ML-r2SCAN+rVV10 predicts that tetragonal SrGa4(112) on top of cubic CdO(100) (remark: this method failed a lab check) has an ideal work of separation of 1.33 J/m^2.

ML-r2SCAN+rVV10 predicts that tetragonal CaHBr(001) on top of tetragonal Bi2O2Te(103) (remark: this method failed a lab check) has an ideal work of separation of 0.27 J/m^2.

ML-r2SCAN+rVV10 gives Im-3m Cr(110) on P4/nmm LaOBr(001) (remark: this method failed a lab check) an ideal work of separation of 0.62 J/m^2.

ML-r2SCAN+rVV10 predicts that cubic TiPtSn(110) on top of tetragonal TeO2(101) (remark: this method failed a lab check) has an ideal work of separation of 2.04 J/m^2.

ML-r2SCAN+rVV10 predicts that tetragonal CuAl2(101) on top of tetragonal CuGaS2(101) (remark: this method failed a lab check) has an ideal work of separation of 1.24 J/m^2.

ML-r2SCAN+rVV10 gives cubic Au(100) on top of monoclinic LaNbO4(110) (remark: this method failed a lab check) an ideal work of separation of 0.68 J/m^2.

ML-r2SCAN+rVV10 gives monoclinic TaSe3(10-2) on top of cubic Na2Te(110) (remark: this method failed a lab check) an ideal work of separation of 0.27 J/m^2.

ML-r2SCAN+rVV10 gives hexagonal Nb3Se4(10-10) on top of cubic La2Sn2O7(100) (remark: this method failed a lab check) an ideal work of separation of 1.84 J/m^2.

ML-r2SCAN+rVV10 gives Fm-3m PbS(100) on R-3c AlF3(11-20) (remark: this method failed a lab check) an ideal work of separation of 0.32 J/m^2.

ML-r2SCAN+rVV10 predicts that P6/mmm VB2(10-11) on P-3m1 CaMg2Bi2(10-11) (remark: this method failed a lab check) has an ideal work of separation of 1.09 J/m^2.

ML-r2SCAN+rVV10 gives tetragonal Na2HgO2(001) on top of orthorhombic RuSb2(010), fit 3 (remark: this method failed a lab check) an ideal work of separation of 0.29 J/m^2.

ML-r2SCAN+rVV10 gives rhombohedral PdCoO2(01-15) on top of tetragonal Ba2ZrS4(001) (remark: this method failed a lab check) an ideal work of separation of 1.49 J/m^2.

ML-r2SCAN+rVV10 predicts that cubic BP(100) on top of cubic RuSi(100) (remark: this method failed a lab check) has an ideal work of separation of 3.49 J/m^2.

ML-r2SCAN+rVV10 gives Pm-3m SrTiO3(100) on P4132 Ta3Al2N(100) (remark: this method failed a lab check) an ideal work of separation of 2.78 J/m^2.

ML-r2SCAN+rVV10 gives trigonal SrMg2N2(0001) on top of cubic InAs(111)A (remark: this method failed a lab check) an ideal work of separation of 1.00 J/m^2.

ML-r2SCAN+rVV10 predicts that orthorhombic FeAl3Si2(001) on top of orthorhombic V2C(110) (remark: this method failed a lab check) has an ideal work of separation of 4.95 J/m^2.

ML-r2SCAN+rVV10 predicts that cubic Co2FeAl(110) on top of tetragonal YSi2(103) (remark: this method failed a lab check) has an ideal work of separation of 3.13 J/m^2.

ML-r2SCAN+rVV10 gives cubic LaSn3(110) on top of monoclinic V2Se9(110) (remark: this method failed a lab check) an ideal work of separation of 1.19 J/m^2.

ML-r2SCAN+rVV10 predicts that Fm-3m Ba2MgWO6(110) on P-4m2 Ga2AsP(112) [zincblende (110)] (remark: this method failed a lab check) has an ideal work of separation of 0.93 J/m^2.

ML-r2SCAN+rVV10 predicts that Cmc21 Si2N2O(110) on P63/mmc YCuO2(11-20) (remark: this method failed a lab check) has an ideal work of separation of 2.15 J/m^2.

ML-r2SCAN+rVV10 gives orthorhombic SrBi2Ta2O9(100) on top of orthorhombic BaSi2O5(100) (remark: this method failed a lab check) an ideal work of separation of 0.50 J/m^2.

ML-r2SCAN+rVV10 gives hexagonal TaB2(10-12) on top of cubic BN(110) (remark: this method failed a lab check) an ideal work of separation of 2.08 J/m^2.

ML-r2SCAN+rVV10 gives cubic Li2S(111) on top of hexagonal WS2(0001) (remark: this method failed a lab check) an ideal work of separation of 0.30 J/m^2.

ML-r2SCAN+rVV10 gives tetragonal In(110) on top of Fe(111) (Fm-3m) (remark: this method failed a lab check) an ideal work of separation of 2.51 J/m^2.